Formula; Symmetry; Functional; ε_s
orthorhombic Y3Zn2Ag6SbO12; Pnn2, No. 34; ML-r²SCAN; 11.4